| compound | method | remark | result |
|---|---|---|---|
| amorphous As52Ti48 oxide | ML-DFT (r2SCAN) | a learned potential made the glass | estimated band gap including tail states 3.0 eV |
| Sc2O3–SiO2–Al2O3 glass (33.3 mol% Sc2O3, 55.1 mol% SiO2, 11.6 mol% Al2O3) | ML-DFT (r2SCAN) | a learned potential made the glass | estimated band gap including tail states 4.3 eV |
| Ga14Ge26Te23Se37 glass (at.%) | ML-r2SCAN+D3 | a learned potential made the glass | estimated Eg (without band tails) 1.3 eV |
| Al2O3–TiO2–SiO2 glass (32.5 mol% Al2O3, 59.6 mol% TiO2, 7.9 mol% SiO2) | ML-DFT (r2SCAN) | a learned potential made the glass | estimated band gap including tail states 3.0 eV |
| SiO2–La2O3–TiO2 glass (62.8 mol% SiO2, 28.2 mol% La2O3, 9 mol% TiO2) | ML-hybrid DFT (HSE06) | a learned potential made the glass | estimated band gap including tail states 5.1 eV |
| amorphous Sb22Ge4Te50Se24 | ML-r2SCAN+D3 | a learned potential made the glass | estimated Eg (without band tails) 1.0 eV |
| amorphous Sb54Y46 oxynitride with 29% N | ML-DFT (r2SCAN) | a learned potential made the glass | estimated band gap including tail states 2.4 eV |
| amorphous Al61Si39 oxynitride with 27% N | ML-DFT (r2SCAN) | a learned potential made the glass | estimated band gap including tail states 3.5 eV |
| SiO2–Li2O glass (81.7 mol% SiO2, 18.3 mol% Li2O) | ML-DFT (r2SCAN) | a learned potential made the glass | estimated band gap including tail states 4.4 eV |
| Si0.39Y0.38La0.23O1.52N0.11 glass | ML-DFT (r2SCAN) | a learned potential made the glass | estimated band gap including tail states 3.9 eV |
| amorphous Ge11Se80Te9 | ML-r2SCAN+D3 | a learned potential made the glass | estimated Eg (without band tails) 1.5 eV |
| amorphous Si49La31Sr20 oxynitride with 32% N | ML-DFT (r2SCAN) | a learned potential made the glass | estimated band gap including tail states 3.1 eV |
| amorphous Ge20Si14S66 | ML-r2SCAN+D3 | a learned potential made the glass | estimated Eg (without band tails) 2.5 eV |
| amorphous As43Si6Te51 | ML-r2SCAN+D3 | a learned potential made the glass | estimated Eg (without band tails) 1.1 eV |
| SiO2–Y2O3–TiO2 glass (70.7 mol% SiO2, 19.8 mol% Y2O3, 9.6 mol% TiO2) | ML-hybrid DFT (HSE06) | a learned potential made the glass | estimated band gap including tail states 4.8 eV |
| amorphous As23Si7S38Te32 | ML-hybrid DFT (HSE06) | a learned potential made the glass | estimated Eg (without band tails) 1.9 eV |